Within ML-r2SCAN, intermetallic TiPd4Ag3 (P4/mmm, #123) is found to have an elastic stiffness C12 of 113 GPa.

MgHfF6 (magnesium hafnium fluoride) (P-1, #2) was studied in ML-r2SCAN+rVV10, where its cohesive energy equals 5.68 eV per atom.

Within ML-r2SCAN, intermetallic LaSc2RuPd4 (R-3m, #166) is found to have a color coordinate L* of 78.1.

intermetallic Pd8Ga2Al3 (C2/m, #12) was studied in ML-r2SCAN, where its reflectivity at 650 nm equals 62.5 %.

BeIn4P4Se (R3m) was studied in ML-r2SCAN+rVV10 and r2SCAN, where its highest figure of merit for piezoelectric energy harvesting equals 0.04 GPa.

Within ML-r2SCAN and r2SCAN+rVV10, CsEuCl3 (R3m) is found to have a lattice contribution to the permittivity ε_latt of 4.6.

Y2VRu3 (P63/mmc) was studied in ML-r2SCAN, where its predicted Eg (with SOC) equals 0.00 eV.

Within ML-r2SCAN, Cu23PtNb4O32 (copper platinum niobium oxide) (Pm, #6) is found to have an average volume per atom of 11.4 Å^3/atom.